# ML estimates for known or invented materials (not calculations)

When Hf3Mn2V6SnRh [P4mm] is calculated with ML-r2SCAN, the elastic constant (C44) is 66.6 GPa.
We ran ML-r2SCAN on LaGeBiSb2 [I4mm] and found that its formation energy with spin-orbit coupling is -0.48 eV/atom.